Machine-learning estimates, not calculations

Compound & Theory & Remark & Work of separation W_sep [J m⁻²] \\
\hline
hexagonal Ru (0001) on top of cubic V3Ge (100) & ML-r2SCAN+rVV10 & - & 5.23 \\
tetragonal Ba2Nb5O9 (001) on top of half-Heusler YPtSb (100) & ML-r2SCAN+rVV10 & this method failed a lab check: work of separation & 1.01 \\
antifluorite Ir2P (111) on top of cubic ZnS (111)A & ML-r2SCAN+rVV10 & this method failed a lab check: work of separation & 1.59 \\
film of Pb (001) on HfC (001) (rock salt structure) & ML-r2SCAN+rVV10 & this method has passed no lab check, and failed one on pairs that react & 1.05 \\
β-Mo2N (001) on top of cubic Ir (111) & ML-r2SCAN+rVV10 & - & 4.39 \\
Fm-3m Xe(111) on I-42m Cu2HgSiTe4(110) & ML-r2SCAN+rVV10 & - & 0.18 \\
γ′-Cu3Al (001) on top of trigonal Co2AlSi2 (0001) & ML-r2SCAN+rVV10 & - & 2.64 \\
wurtz-kesterite Ag2ZnSiS4 (010) on top of rhombohedral Ba2PCl (0001) & ML-r2SCAN+rVV10 & - & 0.5 \\
hexagonal MnAs (10-10) on top of bcc Li (100) & ML-r2SCAN+rVV10 & - & 1.97 \\
fcc Au (100) on top of rhombohedral La4Ti3O12 (0001) & ML-r2SCAN+rVV10 & this method failed a lab check: work of separation & 0.74 \\
orthorhombic ScSi (001) on top of hexagonal Pt2Ge (11-21) & ML-r2SCAN+rVV10 & - & 3.41 \\
film of Au (001) on La-terminated La2SiO5 (010) (X1 oxyorthosilicate structure) & ML-r2SCAN+rVV10 & this method failed a lab check: a work of adhesion's change between two substrates & 0.82 \\
orthorhombic LaScO3 (100) on top of cubic ScF3 (110) & ML-r2SCAN+rVV10 & - & 2.14 \\
tetragonal Mn3Ga (001) on top of cubic TiW (110) [bcc (110)] & ML-r2SCAN+rVV10 & - & 4.15 \\
orthorhombic YSi (001) on top of cubic TiN (100) & ML-r2SCAN+rVV10 & - & 1.22 \\
P63/mmc Zr(0001) on P4/nmm BiOBr(001) & ML-r2SCAN+rVV10 & this method failed a lab check: work of separation & 1.01 \\